ML-r2SCAN predicts that the (111) face of Y6CoNi (Pmc21) has a surface formation energy of 1.10 J m⁻².

ML-r2SCAN+rVV10 gives Rb2SCl4 (I4/mmm) an electron effective mass m* of 0.98 m_0.

ML-HSE06 + SOC predicts that In0.1875Al0.125Ga0.6875Sb/In0.1875Al0.8125As0.6875Sb0.3125 on InP(001) (remark: this method failed a lab check) has a conduction band offset E_c(In0.1875Al0.8125As0.6875Sb0.3125) − E_c(In0.1875Al0.125Ga0.6875Sb) of 0.10 eV.

ML-PBEsol gives Ta3Rh2 (P4/m) a formation enthalpy of -0.38 eV/atom.

ML-r2SCAN with HSE06 band edges predicts that a Ni2Ge/β-Ga2O3(001) stack (remark: this method failed a lab check) has an n-SBH of 0.97 eV.

ML-r2SCAN+rVV10 with HSE06 band edges gives the Ru(10-11)/ML WSSe (S side down) contact (remark: this method failed a lab check) an n-SBH of 0.74 eV.

ML-r2SCAN predicts that the (111) face of Mo3Pd2Rh (P4132) has a surface formation energy of 2.54 J m⁻².

ML-HSE06 + SOC predicts that the In0.375Ga0.625As0.125Sb0.875/ZnTe heterojunction (substrate: AlSb(001)) (remark: this method failed a lab check) has a conduction band offset E_c(ZnTe) − E_c(In0.375Ga0.625As0.125Sb0.875) of 0.92 eV.